Approximate values: calculated results with some random noise added.

Within the approximate r2SCAN+rVV10 with HSE06 band edges approximation, the n-type SBH for Pnma SnSe(100) with a P21/c MoO2(010) overlayer (remark: this method failed a lab check: a barrier's change between two metals on one substrate) takes the value 1.0 eV.
At the approximate r2SCAN (VASP, relaxed) level, the energy change on segregation from the bulk for sample 4 of the contact of amorphous Pt0.50Si0.50 on silicon with Si replaced by Sb at plane 2, site 1 (4 Si neighbours) is about -1.16 eV.
Within approximate HSE06, the pair binding energy for neutral defects (energy cost of separating the pair) for an As substitutional on N next to a Li substitutional on Ga (AsN–LiGa) in hexagonal GaN (remark: As_N–Li_Ga can rearrange into a lower defect) comes to 1.98 eV.
For In substituting for Si in atomic plane 3 of the interface between amorphous Ti0.62(Si,Ge)0.38 and Si0.5Ge0.5 (site 1, coordinated by 2 Ge and 2 Si, sample 1), the energy change on segregation from the bulk expected from approximate HSE06 (VASP, unrelaxed) is -0.30 eV.
Using approximate r²SCAN, we find that the segregation energy relative to bulk germanium for the Cl interstitial at the interface between Ge and the Si(110) substrate (0.8×10¹⁴ per cm²) (remark: another sort of site lies lower) is -0.08 eV.
Note on an As substitutional on Si next to a Ge substitutional on Si (AsSi–GeSi) in quartz (O2Si) (P3221, #154): metastable donor level (+/0) below Ec with approximate HSE06 is 3.30 eV.
The approximate HSE06 (VASP, unrelaxed, k points: 2) value of the electron injection barrier shift for substitutional C on Ge site 3 (5 Ti, 1 Ge and 1 Si neighbors) in the amorphous Ti0.50(Si,Ge)0.50 contact film on Si0.5Ge0.5 (sample 13) is about -0.13 eV.
The approximate HSE06 prediction for the migration barrier in the (0 0 1) plane of diffusion of Si-site Bi via Si vacancies in CSi (P63mc, #186, 4H, charge state +1, unpaired electrons: 2) is 6.93 eV.
The predicted donor level (+/0) above Ev for a Ge substitutional on Si next to a N vacancy (GeSi–VN) in beta-N4Si3, using approximate HSE06, is about 2.71 eV.
This section concerns diffusion of Sn-site Hf via Sn vacancies in O2Sn (P42/mnm, #136, rutile, charge state -4) (remark: r2SCAN's barrier changed by -0.36 eV from the smaller supercell to the larger, so it may not be converged in the cell's size), whose upper-bound estimate of the three-dimensional migration energy barrier in approximate r²SCAN is about 3.57 eV.
The valence band offset of the film with respect to the substrate obtained with approximate r2SCAN+rVV10 with HSE06 band edges for I-42d MgGeAs2(001)/I-42d AgAlS2(101) is 1.68 eV.
Modelling a Σ3(111) grain boundary in W with S for its tight atom, in a 2-fold cell with approximate r²SCAN, one finds that the segregation energy normalised per defect is about -2.7 eV.
